| compound | functional | remark | result |
|---|---|---|---|
| β-AlIn0.25Ga0.75O3/β-(Al0.75In0.25)2O3 heterostructure on β-Al0.5In0.5GaO3(001) | an ML model of a dielectric-dependent hybrid + spin-orbit coupling | this method failed a lab check | VBO (β-AlIn0.25Ga0.75O3 − β-Al1.5In0.5O3) 0.19 eV |
| β-Al0.75In0.25GaO3/β-Al0.75In0.5Ga0.75O3 on β-Ga2O3(010) | an ML model of a dielectric-dependent hybrid + spin-orbit coupling | this method failed a lab check | VBO (β-Al0.75In0.25GaO3 − β-Al0.75In0.5Ga0.75O3) -0.03 eV |